To the reader: each result here is what a machine-learned model estimates the named functional would give, not a calculation or measurement. Some random noise has been added.

This section concerns Mo(110) on Mo-ended cubic perovskite-type SrMoO3(001) with a sheet density of 4.8e14 C atoms per cm² between them (remark: this method has passed no lab check, and failed one on pairs that react), whose work of separation (relaxed separated slabs minus the joined interface, per unit area, with the impurity on its preferred side) in surrogate r2SCAN+rVV10 is about 2.3 J/m2.
This section concerns a film of Au(111) on MnP-type NiGe(011) with B at a coverage of 2/3 ML at the interface (remark: this method has passed no lab check, and failed one on pairs that react), whose separation energy per unit area (after relaxation, impurity kept on the side that minimizes the energy) in surrogate r2SCAN+rVV10 is 1.8 J/m2.
For a system consisting of a layer of Tl(0001) on a substrate of rutile-type MgF2(101) with 2.0e14 atoms/cm² of S sandwiched between them (remark: this method failed a lab check: a work of adhesion's change between two substrates), the surrogate r2SCAN+rVV10 work of separation after relaxation is about 0.28 J/m2.
For the work of separation after relaxation for Nb(110) bonded to Ti-ended Ti2AlN(0001) (211 MAX structure) with S at a coverage of 0.40 ML in between (remark: not checked against measurements), the surrogate r2SCAN value is 2.5 J/m2.
Note on rock salt-type TiN(001) coated with Ni(001), with F impurities at 7.5e14 cm⁻² at the boundary (remark: this method has passed no lab check, and failed one on pairs that react): relaxed film-substrate work of separation with surrogate r2SCAN+rVV10 is 1.2 J/m2.
For the Rh(111)-on-ZnO(10-10) (wurtzite structure) interface carrying 5.0 atoms of C per square nanometre (remark: this method failed a lab check: a work of adhesion's change between two substrates), the relaxed adhesion energy (work per area to split the interface, minimized over which surface keeps the impurity) at the surrogate r2SCAN+rVV10 level of theory is about 1.69 J/m2.
As for the Ag(111)-on-Ta-ended aluminium diboride-type TaB2(0001) interface carrying 1.7 atoms/nm² of O (remark: not checked against measurements), the work of separation (relaxed, with the impurity staying on whichever surface gives the lower energy) with surrogate r2SCAN comes out at 2.1 J/m².
The surrogate r2SCAN result for the separation energy per unit area (after relaxation, impurity kept on the side that minimizes the energy) of Au(111)/zinc blende-type SiC(110) with 6.4 atoms of C per square nanometre between film and substrate (remark: not checked against measurements) is 0.6 J/m2.
We consider rutile-type SnO2(101) coated with Au(111), with Si at a dose of 1.8e14 cm^-2 at the boundary (remark: not checked against measurements), for which the surrogate r2SCAN interfacial work of separation is about 0.0 J/m².
Checked the surrogate r2SCAN relaxed work of separation (cost per unit area of detaching the film, with the impurity on the more favourable face) for Ag(111) in contact with Ru-ended caesium chloride-type RuSi(111) across an interface containing F at 6.8 atoms per nm² (remark: not checked against measurements) and got about 0.74 J/m².
The surrogate r2SCAN data give the work of adhesion (energy per area to part the interface into relaxed surfaces, leaving the impurity where the energy is lower) for a layer of Mo(110) on a substrate of La2SiO5(-101) (X1 oxyorthosilicate structure) with O at a dose of 1.2e15 cm^-2 sandwiched between them (remark: not checked against measurements) as 0.74 J/m².
For fluorite-type CdF2(111) covered first with Cl at 0.73 monolayer coverage and then with Pd(001) (remark: this method failed a lab check: a work of adhesion's change between two substrates), surrogate r2SCAN+rVV10 gives the relaxed work of separation (impurity left on the energetically preferred surface) as 0.5 J/m².
For Ni(001) on PdCoO2(01-12) (delafossite structure) with C at a coverage of 0.59 ML between them (remark: this method has passed no lab check, and failed one on pairs that react), the surrogate r2SCAN+rVV10 interfacial work of separation (both surfaces relaxed, impurity retained by the one that binds it more strongly) is 1.61 J/m².
The value we adopt for the surrogate r2SCAN+rVV10 interfacial work of separation (both surfaces relaxed, impurity retained by the one that binds it more strongly) of molybdenum disilicide-type MoSi2(101) coated with Al(111), with S impurities at 4.9e14 cm⁻² at the boundary (remark: this method has passed no lab check, and failed one on pairs that react) is 1.19 J/m².
The relaxed adhesion energy (work per area to split the interface, minimized over which surface keeps the impurity) that surrogate r2SCAN assigns to Tl(0001) in contact with B-ended TaB2(0001) (aluminium diboride structure) across an interface containing Si impurities at 1.2e15 cm⁻² (remark: not checked against measurements) is about 0.5 J/m2.
For the impurity-modified work of separation for the W(110)/TiN(001) (rock salt structure) junction incorporating 4.7 atoms of B per square nanometre (remark: this method has passed no lab check, and failed one on pairs that react), the surrogate r2SCAN+rVV10 value is about 3.0 J/m².
For Bi(0001) on fluorite-type CoSi2(111) with an amount of Zr equivalent to 1.29 ML where the two meet (remark: not checked against measurements), surrogate r2SCAN gives the interfacial work of separation (both surfaces relaxed, impurity retained by the one that binds it more strongly) as 2.0 J/m².
The surrogate r2SCAN prediction for the work of separation (relaxed, with the impurity staying on whichever surface gives the lower energy) of the CoAl(110)/rutile-type TiO2(101) stack with 8.0 atoms/nm² of O between the layers (remark: not checked against measurements) is 1.07 J/m².
